Estimates from a network trained on simulations for materials that may not exist:

ML-r2SCAN predicts that Al3Cr3P2O8 [No. 173] has a polaron mass for electrons of 5 m_e. ML-r²SCAN+rVV10 and r²SCAN gives Ba2Zn2AsICl4 [P-1] a polaron mass for electrons of 0.7 m_e. ML-r2SCAN gives Ni2CdSiSe3S [C2] a polaron mass for electrons of 1.0 m_e. ML-r²SCAN+rVV10 and r²SCAN gives MgScGa3TeSe6 [P1] a polaron mass for electrons of 0.7 m_e. ML-r²SCAN+rVV10 and r²SCAN gives K3TeO(SH)S3 [No. 31] a polaron mass for electrons of 2.3 m_e. ML-r²SCAN+rVV10 and r²SCAN predicts that WMo2Se2O4 [P3m1] has a polaron mass for electrons of 0.8 m_e. ML-r2SCAN gives CuScS2 [P3m1] a polaron mass for electrons of 1.0 m_e. ML-r²SCAN+rVV10 and r²SCAN gives Ag5B4As18P6S3 [No. 14] a polaron mass for electrons of 0.6 m_e. ML-r²SCAN+rVV10 and r²SCAN predicts that Al2Ge3Pb2Se3 [No. 6] has a polaron mass for electrons of 0.32 m_e. ML-r2SCAN gives Zn2OS [I-42d] a polaron mass for electrons of 0.21 m_e. ML-r2SCAN predicts that BeZnSeS [No. 5] has a polaron mass for electrons of 0.34 m_e. ML-r2SCAN predicts that La2Sb3O9H3 [No. 62] has a polaron mass for electrons of 2.4 m_e. ML-r2SCAN gives SnGeSi2 [No. 122] a polaron mass for electrons of 0.29 m_e. ML-r2SCAN predicts that Li2PdTh2 [P-3m1] has a polaron mass for electrons of 0.8 m_e. ML-r2SCAN predicts that K3Nb3O6(LaO3)2 [No. 157] has a polaron mass for electrons of 2.6 m_e. ML-r2SCAN predicts that Sm2MgS4 [No. 227] has a polaron mass for electrons of 0.6 m_e. ML-r2SCAN predicts that In5P3Te3 [No. 8] has a polaron mass for electrons of 0.08 m_e. ML-r2SCAN gives ZrSn4O10 [No. 2] a polaron mass for electrons of 0.37 m_e. ML-r²SCAN+rVV10 and r²SCAN gives CaBa2As2 [No. 164] a polaron mass for electrons of 0.5 m_e. ML-r2SCAN gives Rb2IrH7 [C2/c] a polaron mass for electrons of 2.7 m_e. ML-r2SCAN gives CaBiO(PO4) [P-1] a polaron mass for electrons of 3.4 m_e. ML-r2SCAN gives ScTaZnPoO7 [No. 2] a polaron mass for electrons of 3.0 m_e. ML-r2SCAN predicts that Na2AlInP5 [No. 12] has a polaron mass for electrons of 0.7 m_e. ML-r2SCAN predicts that Ca2Y3Sb3O14 [No. 166] has a polaron mass for electrons of 0.7 m_e.